1. BaAs₂O₆ [P3̄1m, #162]: ML-r2SCAN shifted to the HSE06 gap constringence 54.1
2. H₁₃C₁₀SN₁₂Cl [P2/c, #13]: ML-r2SCAN+rVV10 shifted to the HSE06 gap constringence 17.4
3. C₁₂H₁₆Cl₂Mn₂ [P1̄, #2]: ML-r2SCAN+rVV10 shifted to the HSE06 gap constringence 34.4
4. TaK₃S₄ [Pnma, #62]: ML-r2SCAN+rVV10 shifted to the HSE06 gap constringence 14.6
5. Ag₄WO₁₀As₂ [P4₂/nmc, #137]: ML-r2SCAN shifted to the HSE06 gap constringence 22.4
6. SrLa₂O₄ [I4/mmm, #139]: ML-r2SCAN+U shifted to the HSE06 gap constringence 35.5
7. BaBe4Ti5O15 [P4/mmm]: ML-r2SCAN shifted to the HSE06 gap constringence 23.0
8. CsAtBr₂ [R3̄m, #166]: ML-r2SCAN+rVV10 shifted to the HSE06 gap constringence 13.1
9. K3Na2OsO6 [C2/m]: ML-r2SCAN shifted to the HSE06 gap constringence 8.5
10. SrBaIBrF₂ [Cc, #9]: ML-r2SCAN shifted to the HSE06 gap + spin-orbit coupling constringence 35.0
11. Na₆S₅PBr [F4̄3m, #216]: ML-r2SCAN shifted to the HSE06 gap constringence 21.8
12. MgGe₂P₁₁H₆C₁₈Cl₁₁ [P2₁, #4]: ML-r2SCAN+rVV10 shifted to the HSE06 gap constringence 16.7
13. MnBa₄F₁₀ [I4/m, #87]: ML-r2SCAN+U shifted to the HSE06 gap constringence 83
14. C₁₂H₁₅ClN₂O₂S [P1̄, #2]: ML-r2SCAN+rVV10 shifted to the HSE06 gap constringence 23.0
15. CaIF [P4/nmm, #129]: ML-r2SCAN+rVV10 shifted to the HSE06 gap constringence 29.5
16. NaCd4(BO3)3 [Pm]: ML-r2SCAN shifted to the HSE06 gap constringence 37.0
17. Be₂Li₂CsH₇ [Pnma, #62]: ML-r2SCAN shifted to the HSE06 gap constringence 31.8
18. LuAg2ScO4 [P-3m1]: ML-r2SCAN shifted to the HSE06 gap constringence 21.0
19. Co₂TeBr₂ [I4̄m2, #119]: ML-r2SCAN+rVV10 shifted to the HSE06 gap constringence 6.9
20. SnInLaO₆ [P3̄1c, #163]: ML-r2SCAN shifted to the HSE06 gap constringence 19.5
21. RbCaNiCl5 [C2/c]: ML-r2SCAN+U+rVV10 shifted to the HSE06 gap constringence 38.6
22. Sr9Cu2Ga4O14 [C2/m]: ML-r2SCAN shifted to the HSE06 gap constringence 18.6
23. Co2(PO4)Cl [P21/m]: ML-r2SCAN+U shifted to the HSE06 gap constringence 46.0
24. C₁₄H₃₂CaN₁₀O₁₆ [P1̄, #2]: ML-r2SCAN+rVV10 shifted to the HSE06 gap constringence 24.1
25. InK₆Sb₃F₂₄ [C2/c, #15]: ML-r2SCAN shifted to the HSE06 gap constringence 90
26. HfBaSi₂O₇ [C2, #5]: ML-r2SCAN shifted to the HSE06 gap constringence 58.6
27. As₁₀H₁₆In₄O₇Zn [P1̄, #2]: ML-r2SCAN+rVV10 shifted to the HSE06 gap constringence 8.8
28. WBiNaSeO₈ [I4̄, #82]: ML-r2SCAN shifted to the HSE06 gap constringence 26.7
29. SiInF3 [Ama2]: ML-r2SCAN+U shifted to the HSE06 gap constringence 7.6
30. CrBiS₄Cl [C2/m, #12]: ML-r2SCAN shifted to the HSE06 gap constringence 7.0
31. K₂SiS₃ [P2₁/c, #14]: ML-r2SCAN shifted to the HSE06 gap constringence 25.0
32. TcO₃I [P2/c, #13]: ML-r2SCAN+rVV10 shifted to the HSE06 gap constringence 5.84